{"compound": "Sr2Ca2NbVO8", "space_group": "Cmmm", "method": "ML-HSE", "predicted band gap [eV]": 2.11}
{"compound": "melt-quenched amorphous 88.3SiO2·7.3Y2O3·4.5Ta2O5", "method": "an ML model of a learned potential", "density [g cm⁻³]": 2.94}